Estimates, from a fitted model

# ML-estimated volume per atom [Å³]; ML-estimated Debye characteristic temperature [K]
RbCe2FeCl2O4: 19.05, 268
Ba₅Mn₄O₂₁Tm₈: 14.29, 350
Sn2SbH3CBr2O3: 18.03, 175
Cl₉H₂O₅Si₃Sm: 22.1, 216
Ba₆Cr₂Li₂OP₈: 25.0, 262
H₄Na₂O₆S: 10.53, 386
Gd₀.₀₈Bi₁.₉₂Te₂Se: 32.2, 164
Yb8Sn3Sb5: 28.6, 189
AlAs₃Cl₉N₃: 26.0, 166
FeP2H10Cl2O4: 11.51, 305
BaO₁₂S₄Zn₃: 14.40, 320
NaTaBr₃.₆Cl₂.₄: 29.7, 122
CrFe₂O₆Ta: 10.59, 481
CaH₂C₁₂N₁₆: 12.92, 359
NiH₂₂C₁₄N₄: 8.90, 344
BeC₅OSe₉H₃: 20.1, 172
CuAgH12Hf3S3N7: 11.37, 301
GdH₂IO₂: 15.35, 245
Ba₃GaP₆Tm₃: 26.2, 274
ZnC₄N₁₀H₆Cl: 11.31, 297
K9Sm3Hf12O32F2 [P-1]: 14.63, 414
Ag₃Al₃CuSTe₆: 27.2, 184
Sr2Sb2Se4.75S0.25: 28.4, 201
NiO₆RuW: 10.62, 439
Dy₃Se₄: 24.3, 236
Ho₉Mg₃₈: 24.8, 297
TbMgF6 [P42/m]: 12.73, 354
Li₃O₉P₂Ta: 11.47, 477
C₆Cs₂N₆Pt: 22.8, 139
MgTeC₃H₁₀N₂: 11.13, 280
Cd₂.₇Zn₀.₃As₂: 24.6, 193
Bi₆In₂Yb₅: 30.2, 144